lithium niobite (space group R3m), chlorine on the oxygen site (Cl_O) | ML-r2SCAN with HSE06 band edges (remark: further charges may be stable) | transition level above valence band (+1/0) 1.66 eV